Machine-learning estimates, not calculations

## rhombohedral LaAlO3 in R-3c, Mg_La-Zn_Al complex
ML-HSE06 results
remark: shallow levels aren't counted
thermodynamic 0/-1 level above the valence band: 0.77 eV

## β-Si3N4, substitutional O on the N site with the Be_Si substitutional defect as its nearest neighbour
ML-estimated HSE06 results
remark: shallow levels aren't counted
position of the 0/-1 level above the VBM: 0.53 eV

## monoclinic HfO2 in P2_1/c, defect pair of S on the O site and the vanadium interstitial
ML-hybrid DFT (HSE06) results
remark: shallow levels aren't counted
(5+/7+) charge transition level above the VBM: 0.88 eV

## cubic Y2O3 in Ia-3, nearest-neighbor pair of substitutional Zr on the Y sublattice and La in place of one Y atom
ML-HSE06 results
remark: shallow levels aren't counted
transition level above valence band (+1/0): 5.08 eV

## rutile TiO2 in P42/mnm, Mo_Ti substitution next to a N atom at an interstitial site
surrogate HSE06 results
remark: shallow levels aren't counted
energy of the 0/-1 transition above the valence band top: 2.93 eV

## α-quartz SiO2 in P3221, C_Si-Li_Si complex
ML-HSE06 results
remark: shallow levels aren't counted
ε(0/-1) referenced to the valence band edge: 2.37 eV

## silicon, Ag_Si substitution next to an O_i interstitial
ML-predicted HSE06 results
remark: shallow levels aren't counted
thermodynamic 0/-1 level above the valence band: 0.79 eV

## rutile SnO2 in P42/mnm, complex of substitutional Ca on the Sn sublattice and In replacing a Sn atom
estimated HSE06 results
remark: shallow levels aren't counted
(0/-1) level measured from the valence band maximum: 0.97 eV